Within ML-HSE06, CoCa2SbO6 in P2_1/m is found to have an electronic contribution to the polarizability of 15.2 Å³ per formula unit.
Within ML-r2SCAN, Pt4Co3Mo2 in F-43m is found to have an ε″(633 nm) of 39.9.
Within ML-r2SCAN, Nb3K2Se6 in Amm2 is found to have a ZPE of 30.2 meV atom⁻¹.
Within ML-r2SCAN+U, Ca2Fe3SbAs6O24 in R3 is found to have an effective mass of conduction electrons within the a–b plane of 21.0 mₑ.